1L-Sb$_2$Te$_3$ in contact with NiTe$_2$ | ML-r²SCAN+rVV10 with HSE06 band edges (remark: this method failed a lab check) | Schottky barrier to the conduction band: 0.04 eV
1L-h-BN in contact with ZrSiS | ML-r²SCAN+rVV10 with HSE06 band edges (remark: this method failed a lab check) | Schottky barrier to the conduction band: 3.70 eV
1L-ZrNCl in contact with Cu (111) | ML-r²SCAN+rVV10 with HSE06 band edges (remark: this method failed a lab check) | Schottky barrier to the conduction band: 0.20 eV
1L-ZrS$_3$ in contact with ZrTe$_2$ | ML-r²SCAN+rVV10 with HSE06 band edges (remark: this method failed a lab check) | Schottky barrier to the conduction band: 0.36 eV